Formula	Space group	Method	Result
Rb2BeS2	P21/c	ML-r²SCAN	static dielectric constant κ 6.8
SmNaO₂	R-3m, no. 166	ML-r²SCAN	high-frequency dielectric constant ε∞ 3.51